Estimates from a network trained on simulations for materials that may not exist.

Calculations on the (01-12) surface plane of Sn₁₂Mn₄Ac₁₀Ca₃ (space group R-3m, no. 166) with ML-RPBE yield a ΔE_CO* (RPBE) of -1.18 eV.
With ML-r2SCAN+rVV10, we obtain for amorphous Pt83N17 oxide (remark: a learned potential made the glass) a Young modulus of 72 GPa.
With ML-r²SCAN, we obtain for SnV₅La₂BaO₁₂ (space group R3, no. 146) (temperature: 300) a κL (avg., isotopically pure, 300 K, r2SCAN-BTE) of 3.17 W/mK.
Calculations on Si/Mg-doped Ta₂O₅ glass (13 cation % Si and 9 cation % Mg) with ML-r²SCAN (remark: a learned potential made the glass) yield a static relative permittivity of 15.3.
Calculations on SnCoCs₂O₄ (space group I-4, no. 82) with ML-HSE yield an estimated E_gap of 2.76 eV.
Calculations on HfSiO₄ (101) (zircon type) with a V (110) overlayer with ML-r2SCAN+rVV10 with HSE06 band edges yield a φBn of 2.61 eV.
Calculations on the Cd (0001)/AlSb (110) interface with ML-r2SCAN+rVV10 with HSE06 band edges (remark: this method failed a lab check) yield a φBn of 1.07 eV.
Calculations on a dilute Si impurity in iridium (Ir) (space group Fm-3m, no. 225) with ML-r²SCAN yield a solution energy relative to the elemental solute of -0.43 eV.
With ML-r²SCAN, we obtain for O in the Ni matrix (T = 500 K) an intergranular segregation free energy of -1.32 eV.
Calculations on a ZrGe₂ contact on ZnTe (110) with ML-r²SCAN yield an interface energy per unit area of 0.62 J m⁻².
Calculations on CaAu2O4 (space group I41/amd) with ML-r2SCAN+U, with HSE06's ε∞ yield a low-frequency dielectric constant of 8.6.
With ML-r²SCAN, we obtain for amorphous HfO₂ covered by In₃Nb (remark: a learned potential made the glass) an unrelaxed W_sep of 0.62 J m⁻².
Calculations on the (001) surface plane of Bi₂V₂ScZr₂Y (space group P-4m2, no. 115) with ML-r2SCAN+rVV10 yield a work function Φ of 2.83 eV.
Calculations on AlN (11-20) deposited on TbN (100), coincidence cell 2 with ML-r2SCAN+rVV10 (remark: this method failed a lab check) yield a separation work of 1.46 J m⁻².
Calculations on amorphous Ge23Sb40Te25Se12 with ML-r2SCAN+rVV10 (remark: a learned potential made the glass) yield a Young modulus of 28.0 GPa.
With ML-r2SCAN+rVV10 with HSE06 band edges, we obtain for the TiAl₃ (001)/LaFeO₃ (100) interface (remark: this method failed a lab check) a φBn of 1.04 eV.